Within ML-DFT (r2SCAN), the (210) facet of Ag2CdGeSe4 in Pna21 (from the bulk band edges) is found to have a VBM depth below vacuum of 5.7 eV. The (001) surface of Sr2Ca2Sb2O in I4/mmm (from the bulk band edges) was studied in ML-DFT (r2SCAN), where its VBM depth below vacuum equals 3.4 eV. The (010) facet of C5H5N5O2 in P-1 (from the bulk band edges) was studied in ML-hybrid DFT (HSE06), where its VBM depth below vacuum equals 6.6 eV. The (101) facet of Be4Zn3CdO8 in P41212 (from the bulk band edges) was studied in ML-hybrid DFT (HSE06), where its VBM depth below vacuum equals 6.9 eV. Within ML-DFT (r2SCAN), the (10-14) facet of MgMnSe2 in R3m (from the bulk band edges) is found to have a VBM depth below vacuum of 6.2 eV. Within ML-hybrid DFT (HSE06), the (10-10) facet of Mg2BeO3 in P-3m1 (from the bulk band edges) is found to have a VBM depth below vacuum of 8.2 eV. The (100) facet of BaCa2F6 in C2/m (from the bulk band edges) was studied in ML-hybrid DFT (HSE06), where its VBM depth below vacuum equals 9.3 eV. The (11-20) surface of Ag2GaO(BO3) in P-3 (from the bulk band edges) was studied in ML-DFT (r2SCAN), where its VBM depth below vacuum equals 6.0 eV. The (100) facet of N4C3 in I-43d (from the bulk band edges) was studied in ML-hybrid DFT (HSE06), where its VBM depth below vacuum equals 8.7 eV. Within ML-r2SCAN+rVV10, the (0001) facet of MgB2Se4 in R-3m (from the bulk band edges) is found to have a VBM depth below vacuum of 5.3 eV. The (31-3) surface of NaAgBiCl5 in C2/c (from the bulk band edges) was studied in ML-hybrid DFT (HSE06), where its VBM depth below vacuum equals 7.3 eV. The (11-20) facet of AlRhO3 in P63/mmc (from the bulk band edges) was studied in ML-hybrid DFT (HSE06), where its VBM depth below vacuum equals 6.6 eV. The (11-1) facet of Mg2GeF8 in C2/m (from the bulk band edges) was studied in ML-hybrid DFT (HSE06), where its VBM depth below vacuum equals 11.5 eV. The (0001) facet of MnTe2O6 in P-31m (from the bulk band edges) was studied in ML-r2SCAN+U, where its VBM depth below vacuum equals 5.9 eV. The (101) facet of Ca4P2O in I-42d (from the bulk band edges) was studied in ML-hybrid DFT (HSE06), where its VBM depth below vacuum equals 3.2 eV. Within ML-r2SCAN+rVV10, the (111) surface of BaZrO3 in Pnma (from the bulk band edges) is found to have a VBM depth below vacuum of 5.5 eV.